ML estimates for possibly hypothetical materials (not calculations).

Calculations on ThFr2F6 (space group P-62m) with ML-r2SCAN shifted to the HSE06 gap yield a refractive index at 589 nm (across c) of 1.6.

Calculations on Ca2GaTaO6 (space group P4mm) with ML-r2SCAN shifted to the HSE06 gap yield a refractive index at 589 nm (across c) of 2.0.

With ML-r2SCAN+rVV10 shifted to the HSE06 gap, we obtain for PtPS3 (space group R-3) a refractive index at 589 nm (across c) of 3.4.

With ML-r2SCAN shifted to the HSE06 gap + spin-orbit coupling, we obtain for GdSbSe3 (space group R3m) a refractive index at 589 nm (across c) of 4.0.

With ML-r2SCAN shifted to the HSE06 gap, we obtain for Pa2Ac3N5O2 (space group I4/mmm) a refractive index at 589 nm (across c) of 2.7.

Calculations on MgN2H6Br2 (space group R-3m) with ML-r2SCAN+rVV10 shifted to the HSE06 gap yield a refractive index at 589 nm (across c) of 1.7.

Calculations on BLuP2 (space group I-42d) with ML-r2SCAN shifted to the HSE06 gap yield a refractive index at 589 nm (across c) of 4.1.

Calculations on KNbSeTe (space group P63mc) with ML-r2SCAN shifted to the HSE06 gap yield a refractive index at 589 nm (across c) of 4.2.

Calculations on BaRuBr6 (space group R-3) with ML-r2SCAN+rVV10 shifted to the HSE06 gap yield a refractive index at 589 nm (across c) of 2.3.

Calculations on BiRb3Cl6 (space group P42/m) with ML-r2SCAN+rVV10 shifted to the HSE06 gap yield a refractive index at 589 nm (across c) of 1.8.

Calculations on TcSr3H7 (space group P3m1) with ML-r2SCAN shifted to the HSE06 gap yield a refractive index at 589 nm (across c) of 2.3.

Calculations on NiYO4 (space group I41/a) with ML-r2SCAN+U shifted to the HSE06 gap yield a refractive index at 589 nm (across c) of 3.1.

With ML-r2SCAN+rVV10 shifted to the HSE06 gap, we obtain for C6H18F2MnBr18O4 (space group P3) a refractive index at 589 nm (across c) of 1.8.

With ML-r2SCAN+rVV10 shifted to the HSE06 gap, we obtain for BiCa4SbSe (space group I4mm) a refractive index at 589 nm (across c) of 3.9.

With ML-r2SCAN shifted to the HSE06 gap, we obtain for Cu2YBa2F11 (space group P32) a refractive index at 589 nm (across c) of 1.5.

With ML-r2SCAN shifted to the HSE06 gap, we obtain for Li2HgC2O6 (space group R-3) a refractive index at 589 nm (across c) of 1.9.